ML-r2SCAN+U predicts that Ba2SrCrCoF10 (C2) has a conduction-band effective mass of 23.5 m_0.